- SrRhBi2 [Immm, No. 71], (015) surface plane: ML-r2SCAN+rVV10 E_surf 0.71 J/m^2
- Sc3RuBr4 [Pnma, No. 62], (100) surface plane: ML-DFT (r2SCAN) E_surf 0.03 J/m^2
- MnAl2 [I4_1/amd, No. 141], (001) surface plane: ML-DFT (r2SCAN) E_surf 1.42 J/m^2
- LiSrLu31O46 [P1], (111) surface: ML-DFT (r2SCAN) E_surf 1.11 J/m^2
- La6In2Ga [P-62m, No. 189], (0001) surface plane: ML-DFT-PBEsol E_surf 0.88 J/m^2
- Pd3Cu [P6_322, No. 182], (10-10) surface plane: ML-DFT (r2SCAN) E_surf 1.66 J/m^2
- AgAu4 [I4/mmm], (110) surface: ML-DFT (r2SCAN) E_surf 0.91 J/m^2
- LiSbTe2 [P4_332, No. 212], (210) surface plane: ML-DFT (r2SCAN) E_surf 0.23 J/m^2
- MgGeO3 [P-1], (011) surface: ML-DFT (r2SCAN) E_surf 0.98 J/m^2
- Sn [R-3m, No. 166], (11-23) surface plane: ML-r2SCAN+D4 E_surf 0.65 J/m^2
- V3Ni20B6 [Fm-3m], (331) surface: ML-DFT (r2SCAN) E_surf 2.63 J/m^2
- SrPd2P2 [I4/mmm], (112) surface: ML-DFT-PBEsol E_surf 0.93 J/m^2
- PaMoO4 [I41md], (110) surface: ML-DFT (r2SCAN) E_surf 1.21 J/m^2
- Ta2Si [I4/mcm, No. 140], (332) surface plane: ML-DFT (r2SCAN) E_surf 2.81 J/m^2
- Ti4Pt2C3 [P4/mmm, No. 123], (201) surface plane: ML-DFT (r2SCAN) E_surf 1.82 J/m^2
- MgRuN2 [I-42d, No. 122], (213) surface plane: ML-DFT (r2SCAN) E_surf 1.39 J/m^2
- Th2N [I41/amd], (105) surface: ML-DFT-PBEsol E_surf 1.43 J/m^2
- TiMoGa6 [P4/mmm], (100) surface: ML-DFT (r2SCAN) E_surf 1.37 J/m^2
- Cd7SiTe10S14 [P21], (100) surface: ML-r2SCAN+rVV10 E_surf 0.33 J/m^2
- BaCdV2O7 [P1, No. 1], (011) surface plane: ML-DFT (r2SCAN) E_surf 0.53 J/m^2
- SnS [Pnma], (100) surface: ML-r2SCAN+D4 E_surf 0.24 J/m^2
- NaLi3Be9H2O12 [C2/m], (110) surface: ML-DFT (r2SCAN) E_surf 0.91 J/m^2
- HfTa2C2 [Fddd, No. 70], (001) surface plane: ML-DFT (r2SCAN) E_surf 2.77 J/m^2
- YPd2Si2 [I4/mmm], (101) surface: ML-r2SCAN+rVV10 E_surf 1.89 J/m^2
- La4Fe3Al16 [P4/mmm, No. 123], (112) surface plane: ML-DFT (r2SCAN) E_surf 1.30 J/m^2
- Mg5Ga5Ag4Au3 [C2/m, No. 12], (101) surface plane: ML-DFT-PBEsol E_surf 0.88 J/m^2
- Pr2Cd3Sn3 [Pmmm], (001) surface: ML-r2SCAN+rVV10 E_surf 0.95 J/m^2
- Re6CrIr [Pmma], (001) surface: ML-DFT (r2SCAN) E_surf 2.88 J/m^2
- Mg2As2O7 [P2_1/c, No. 14], (010) surface plane: ML-DFT (r2SCAN) E_surf 0.81 J/m^2
- LuY5ZrN6F2 [R3m, No. 160], (11-20) surface plane: ML-r2SCAN+rVV10 E_surf 1.89 J/m^2
- Cs2AcBiSe4 [P2/m], (001) surface: ML-r2SCAN+rVV10 E_surf 0.39 J/m^2
- Ir2Ge3 [R-3c, No. 167], (10-14) surface plane: ML-DFT (r2SCAN) E_surf 1.07 J/m^2